Estimates from a network trained on simulations for materials that may not exist (not simulated directly):

formula & method & remark & n-SBH [eV] \\
\hline
NiTe$_2$ contact to single-layer SnS$_2$ & ML-r2SCAN+rVV10 with HSE06 band edges & this method failed a lab check & 0.25 \\
CoSi$_2$(110) contact to single-layer BiOCl & ML-r2SCAN+rVV10 with HSE06 band edges & this method failed a lab check & -0.02 \\
As(01$\bar{1}$2) contact to single-layer WSi$_2$N$_4$ & ML-r2SCAN+rVV10 with HSE06 band edges & this method failed a lab check & 1.42 \\
monolayer phosphorene on Cu(110) & ML-r2SCAN+rVV10 with HSE06 band edges & this method failed a lab check & 0.44 \\
Cr(110) contact to single-layer PtTe$_2$ & ML-r2SCAN+rVV10 with HSE06 band edges & this method failed a lab check & 1.03 \\
Rh(110) contact to single-layer MoSSe (S side down) & ML-r2SCAN+rVV10 with HSE06 band edges & this method failed a lab check & 0.71 \\
Nb$_2$CS$_2$ contact to single-layer PbI$_2$ & ML-r2SCAN+rVV10 with HSE06 band edges & this method failed a lab check & 1.57 \\
monolayer MoTe2 on Ni(111) & ML-r2SCAN+rVV10 with HSE06 band edges & this method failed a lab check & 0.71 \\
IrO$_2$(110) contact to single-layer PdS$_2$ & ML-r2SCAN+rVV10 with HSE06 band edges & this method failed a lab check & 1.14 \\
Sb(01$\bar{1}$2) contact to single-layer PdS$_2$ & ML-r2SCAN+rVV10 with HSE06 band edges & this method failed a lab check & 0.48 \\
monolayer SnSe on PtTe2 & ML-r2SCAN+rVV10 with HSE06 band edges & this method failed a lab check & 0.93 \\
1T-TaS$_2$ contact to single-layer PtS$_2$ & ML-r2SCAN+rVV10 with HSE06 band edges & this method failed a lab check & 0.96 \\
ZrSiS contact to single-layer WSSe (Se side down) & ML-r2SCAN+rVV10 with HSE06 band edges & this method failed a lab check & 1.56 \\
In(001) contact to single-layer WSSe (S side down) & ML-r2SCAN+rVV10 with HSE06 band edges & this method failed a lab check & 0.36 \\
Mo(110) contact to single-layer WSi$_2$N$_4$ & ML-r2SCAN+rVV10 with HSE06 band edges & this method failed a lab check & 0.34 \\
monolayer MoSi2N4 on Cu(110) & ML-r2SCAN+rVV10 with HSE06 band edges & this method failed a lab check & 0.00 \\